{"compound": "IrC8OF9", "space_group": "Cm", "method": "ML-r²SCAN+rVV10", "E_form [eV/atom]": -0.99}
{"compound": "Ac3CeRb3O8", "space_group": "R-3m, No. 166", "method": "ML-r²SCAN+U", "E_form [eV/atom]": -2.98}